# ML estimates for real and hypothetical materials (not simulated directly)

Within ML-r²SCAN+rVV10, the (10-14) surface of Sc2GeSe (R-3m) is found to have a surface energy of 0.88 J/m².

Within ML-r²SCAN+rVV10, Sr3P2 (Imm2) (remark: without LO-TO splitting) is found to have a highest zone-center phonon of 258 cm⁻¹.

the SnS2 monolayer/HfSiS interface was studied in ML-r²SCAN+rVV10, where its unrelaxed work of separation equals 0.24 J/m².

Within ML-r²SCAN+rVV10 with HSE06 band edges, P3121 BaZnO2(01-12) on I41/amd TiO2(101) is found to have a valence offset (film less substrate) of 0.79 eV.

Within ML-r²SCAN+rVV10, I41/amd Sn(101) on Pnma CaTiO3(100) (remark: this method failed a lab check) is found to have a work of separation of 0.64 J/m².

Within ML-r²SCAN+rVV10, RbHg3Zn3GeAs3S12 (R3) is found to have a shear modulus of 15.3 GPa.

The (010) surface of Sb6O7(SO4)2 (Ccc2) was studied in ML-DFT-r2SCAN, where its ionization energy equals 6.81 eV.

NbO(PO4) (P4/n) was studied in ML-DFT-r2SCAN, where its formation energy equals -2.66 eV per atom.

Within ML-r²SCAN and HSE06, Tb4ZnPdO8 (Imma) is found to have a static dielectric constant of 15.5.

InLa7Ni4Se8S8 (P-62m) was studied in ML-DFT-PBEsol, where its formation energy equals -1.49 eV per atom.

amorphous Zr0.85P0.15O2.08 was studied in ML-r²SCAN with HSE06's shift (remark: a learned potential made the glass; this method failed a lab check), where its estimated Tauc gap equals 5.18 eV.

amorphous In0.57Ga0.18Zn0.13Sn0.12O1.495 was studied in ML-r²SCAN+rVV10 (remark: a learned potential made the glass), where its density equals 6.48 g/cm³.